Machine-learning estimates, not calculations

tetragonal MnO2(110) with an orthorhombic Sb2Se3(100) overlayer
functional: ML-predicted r²SCAN+rVV10
work of separation W_sep: 0.6 J/m²

hexagonal NiSb(10-11) with a cubic Cr(100) overlayer
functional: ML-predicted r²SCAN+rVV10
work of separation W_sep: 3.3 J/m²